Surrogate-model predictions

formula; symmetry; case; method; remark; result
HfO2; Pca21; In on Hf's site next to Lu on Hf's site; estimated HSE06; shallow levels aren't counted; transition level below conduction band (+1/0) 5.64 eV
Al2O3; C2/m; Se_O bound to a nearest-neighbour O vacancy in the 0 charge state, θ-phase; ML-estimated r2SCAN; -; rate-limiting migration barrier 4.37 eV
4H-SiC; -; Cu substituting for C paired with the C vacancy; ML-estimated HSE06; -; binding energy with pair and constituents neutral 3.49 eV
zinc-blende GaAs; -; Ga-site Sr with an adjacent Ga vacancy in charge state -4; surrogate r2SCAN; -; diffusion barrier 2.38 eV